Estimates, from a fitted model

# ML-estimated out-of-plane lattice constant [Å]; ML-estimated melting temperature [kelvins]; ML-estimated Debye temperature Θ_D [kelvin]
CuSiB2Au4 [I4/mcm, No. 140] 9.6, 1000, 203
KHg3 [P63/mmc, No. 194] 7.2, 480, 98.7
Te3B2Co7 [P63/mmc, No. 194] 10.2, 1200, 287
Ba2PdS2Cl2 [I4/mmm, No. 139] 11.1, 1200, 225
Tb6Bi2Pt [P-62m, No. 189] 4.32, 1800, 179
TbPd6Si4 [P-6m2, No. 187] 4.45, 1600, 306
Cs4BaGe3Se9 [R3, No. 146] 13.2, 970, 136
Si2Cu [I4/mcm, No. 140] 7.2, 1000, 458
BaNaH3C3O6 [P6322, No. 182] 10.3, 750, 310
HgNiF6 [R-3, No. 148] 13.2, 650, 241
Sc3Bi3TeO12 [R-3] 12.3, 1600, 377
Cu2PC [P63/mmc, No. 194] 9.8, 1000, 313
Zr4VIn7 [P63/mmc, No. 194] 7.3, 1500, 262
MoSe0.74Te1.26 [P63/mmc, No. 194] 15.4, 1400, 224
ZrTa2Ga4 [I4/mmm, No. 139] 6.1, 1800, 371
K4Te2I10O [I4/mmm, No. 139] 12.8, 660, 110
Sb2Te2.5S0.5 [R-3m, No. 166] 33.5, 860, 174
BaSb3Pd [I4mm, No. 107] 10.2, 1200, 210
Nb2Ge0.4As0.6C [P63/mmc, No. 194] 13.3, 2400, 490
CoHg(SeOF)4 [I-4] 11.2, 690, 207
La2Mn3P7Ru9 [P-6] 3.94, 1700, 382
Rb2K4Co2S5 [P42/mnm] 8.7, 1000, 205
Hf9BW4 [P63/mmc] 6.6, 2200, 237
CsGa(BaN)4 [I41/a, No. 88] 9.9, 1100, 190
CeCuMn3 [I4mm, No. 107] 7.0, 1200, 279
Ca0.99Sr0.01As2O6 [P-31m, No. 162] 4.99, 1500, 556
K2Al0.8Ga1.2Sb2O7 [P-3m1, No. 164] 7.7, 1200, 296
Ba3Lu2O5Fe2P2 [I4/mmm] 19.4, 2000, 305
LiCo0.89Al0.11O2 [R-3m, No. 166] 15.7, 1700, 631
CeCu2P2 [I4/mmm, No. 139] 8.8, 1500, 325
Sr3Nb3AuO12 [R-3m, No. 166] 14.4, 1700, 383
GdBaAsO [P4/nmm, No. 129] 13.2, 2000, 249